Rough figures, taken from calculations and perturbed at random.

The short answer is that the approximate HSE06 pair binding energy for neutral defects (positive means attraction) for nitrogen-site oxygen next to boron-site beryllium in h-BN is 6.7 eV.
If you need the conduction band lineup (PtSSe measured from BiTeCl) for 1L-PtSSe/1L-BiTeCl, approximate r²SCAN+rVV10 with HSE06 band edges gives 1.7 eV.
Approximate r2SCAN puts the rigid work of separation for Ir3Zr on amorphous Al2O3 (remark: a learned potential made the glass) at about 2.1 J m⁻².
The short answer is that the approximate HSE06 + SOC valence band lineup (In0.5625Ga0.4375As0.125Sb0.875 measured from GaSb) for the In0.5625Ga0.4375As0.125Sb0.875/GaSb heterojunction, strained to InAs (110) is 0.35 eV.
Approximate r²SCAN (Ansatz, on a learned potential's structure, mesh ang: 32) puts the segregation energy normalized by the number of defects for the O-doped Mo Σ13(510) GB (interstitial site 1) at about -2.18 eV.
Modelling Be_Ga or Be_In at the In0.5Ga0.5As/InP(001) interface (1.43×10¹⁴ per cm²) with approximate r2SCAN, one finds that the solute energy relative to the main interface site (substituted for Ga, second atomic layer on the In0.5Ga0.5As side) is about 0.00 eV.
